# Output of a DFT surrogate for known or invented materials (not simulated directly)

At the ML-r²SCAN level, the (101) facet of ScWAs3 in P2_1/m shows a work function φ of 4.76 eV.